Formula; Functional; Remark; Tensile modulus [GPa]
amorphous tin indium aluminum zinc oxide (Al/(Sn+In+Al+Zn) = 0.26, In/(Sn+In+Al+Zn) = 0.25, Zn/(Sn+In+Al+Zn) = 0.19); ML-r2SCAN+rVV10; a learned potential made the glass; 121
amorphous tantalum hafnium lanthanum oxide (Ta0.78Hf0.14La0.08O2.35); ML-r2SCAN+rVV10; a learned potential made the glass; 95
amorphous titanium tantalum silicon lead oxide (Ta/(Ti+Ta+Si+Pb) = 0.2, Si/(Ti+Ta+Si+Pb) = 0.1, Pb/(Ti+Ta+Si+Pb) = 0.1); ML-r2SCAN+rVV10; a learned potential made the glass; 92
amorphous lead tantalum oxide (Pb0.93Ta0.07O1.105); ML-r2SCAN+rVV10; a learned potential made the glass; 30.8
amorphous SiBON (21.2 at.% Si, 16 at.% B, 55.9 at.% O and 6.9 at.% N); ML-r2SCAN+rVV10; a learned potential made the glass; 55
amorphous Y64Si27Al9 oxynitride with 15% N; ML-r2SCAN+rVV10; a learned potential made the glass; 111
amorphous Fe-B-Sc (20 at.% B and 9 at.% Sc, balance Fe); ML-r2SCAN meta-GGA; "a learned potential made the glass; the modulus is about 15% above a fully relaxed glass's"; 150
amorphous Zn63Si25Ga12 oxide; ML-r2SCAN+rVV10; a learned potential made the glass; 85
amorphous zinc germanium tungsten indium oxide (Ge/(Zn+Ge+W+In) = 0.34, W/(Zn+Ge+W+In) = 0.16, In/(Zn+Ge+W+In) = 0.07); ML-r2SCAN+rVV10; a learned potential made the glass; 69
amorphous SiC0.367N0.3 (ρ = 2.200 g/cm³); ML-r2SCAN+rVV10; a learned potential made the glass; 128
amorphous Te-Sb-In (25 at.% Sb and 6 at.% In, balance Te); ML-r2SCAN+rVV10; a learned potential made the glass; 21.2
amorphous titanium tantalum oxide (Ta/(Ti+Ta) = 0.37); ML-r2SCAN+rVV10; a learned potential made the glass; 107
amorphous Se-Pb (27 at.% Pb, balance Se); ML-r2SCAN+rVV10; a learned potential made the glass; 19.0
amorphous SiBaAlON (25.7 at.% Si, 10.1 at.% Ba, 6.3 at.% Al, 31.2 at.% O and 26.6 at.% N); ML-r2SCAN+rVV10; a learned potential made the glass; 97
amorphous HfPON (30.1 at.% Hf, 4.1 at.% P, 56.6 at.% O and 9.2 at.% N); ML-r2SCAN+rVV10; a learned potential made the glass; 141
amorphous Zr52Ti48 oxide; ML-r2SCAN+rVV10; a learned potential made the glass; 132
amorphous Si4P (ρ = 2.250 g/cm³); ML-r2SCAN+rVV10; a learned potential made the glass; 103
amorphous SiBON (36.4 at.% Si, 1.5 at.% B, 36 at.% O and 26.1 at.% N); ML-r2SCAN+rVV10; a learned potential made the glass; 139
amorphous Mg20Ge4Se76; ML-r2SCAN+rVV10; a learned potential made the glass; 21.5
amorphous N54Nb46 oxide; ML-r2SCAN+rVV10; a learned potential made the glass; 52.5
amorphous Fe-P-Cr (25 at.% P and 4 at.% Cr, balance Fe); ML-r2SCAN meta-GGA; "a learned potential made the glass; the modulus is about 15% above a fully relaxed glass's"; 150
amorphous hafnium aluminum silicon oxide (Al/(Hf+Al+Si) = 0.38, Si/(Hf+Al+Si) = 0.23); ML-r2SCAN+rVV10; a learned potential made the glass; 126
amorphous Se-Te-Ge-In (12 at.% Te, 7 at.% Ge and 4 at.% In, balance Se); ML-r2SCAN+rVV10; a learned potential made the glass; 14.9
amorphous Te73Bi12Ti9Si6 oxide; ML-r2SCAN+rVV10; a learned potential made the glass; 47.4